Rough figures, taken from calculations and perturbed at random.

Using approximate r2SCAN meta-GGA, we find that the complex binding energy (F$_\text{O}^{1+}$ + S$_\text{O}^{0}$ ⇌ (F$_\text{O}$-S$_\text{O}$)$^{1+}$, > 0 is attractive) for the F$_\text{O}$–S$_\text{O}$ complex in wurtzite zinc monoxide (P6$_{3}$mc, No. 186) is about 0.02 eV.
The approximate HSE06 hybrid DFT prediction for the metastable (1−/0) acceptor level above the valence band of the La$_\text{Hf}$–S$_\text{O}$ complex in monoclinic hafnium(IV) oxide (remark: a level of La_Hf–S_O may be missing) is about 2.25 eV.
Density functional theory with approximate PBE0 puts the (0/1+) donor level above the valence band for the Li$_\text{Mg}$–Sc$_\text{Mg}$ complex in rock-salt magnesium monoxide at 0.69 eV.
The predicted highest transition-state energy among solute hops for vacancy-mediated hafnium diffusion on the gallium sublattice in wurtzite gallium mononitride (P6$_{3}$mc, No. 186, q=-2), using approximate HSE06 hybrid DFT, is 1.79 eV.
According to approximate HSE06 hybrid DFT, the 2D migration barrier in the (0 0 1) plane for silver diffusing interstitially in wurtzite beryllium monoxide (P6$_{3}$mc, No. 186, q=+1) (remark: In r2SCAN a form with the displaced host atom further from the guest, or the host further rearranged, lies up to 0.2 eV below the lowest compact form) equals 0.89 eV.
Turning to F-43m CdTe(110) on I-42m Ag2BaGeS4(001), the approximate r2SCAN+rVV10 with HSE06 band edges conduction band offset (CdTe relative to Ag$_{2}$BaGeS$_{4}$) amounts to -0.23 eV.
System: Sn on Ga's site next to interstitial O in β-Ga2O3 (C2/m) (remark: Sn_Ga–O_i(+1) is lower with its parts further apart); functional: approximate HSE06 hybrid DFT; metastable (0/1+) donor level above the valence band: about 3.26 eV.
According to approximate HSE06 hybrid DFT, the metastable (2−/1−) double acceptor level below the conduction band for the P$_\text{Si}$–Y$_\text{Zr}$ complex in zirconium(IV) silicate (I4$_{1}$/amd, No. 141) equals about 1.05 eV.
If approximate HSE06 with spin–orbit coupling is used for P for Ge in plane 2 (site 4, with 2 Ge and 2 Si as neighbours) at a contact of amorphous Ti0.33(Si,Ge)0.67 on Si0.5Ge0.5, sample 3, the resulting segregation energy E$_{seg}$ from the bulk is about -0.66 eV.
